Properties predicted by machine learning for known or invented materials

We ran ML-r²SCAN+rVV10 on Rh2Se2ICl (space group Cm) and found that its electron mass (along c) is 0.37 m_e.